Machine-learning estimates, not calculations

formula & case & functional & result \\
\hline
sinoite (Si$_2$N$_2$O) & complex formed by a Ca-for-Si substitution and a C-for-N substitution & estimated HSE06 & E$_b$ (positive = bound) for C$_{N}^{0}$ + Ca$_{Si}^{1-}$ → (C$_{N}$-Ca$_{Si}$)$^{1-}$ 0.75 eV \\
cubic ZnSe & complex formed by a C interstitial and a N-for-Se substitution & ML-estimated HSE06 & E$_b$ (positive = bound) for N$_{Se}^{1-}$ + C$_{i}^{1+}$ → (N$_{Se}$-C$_{i}$)$^{0}$ 1.93 eV \\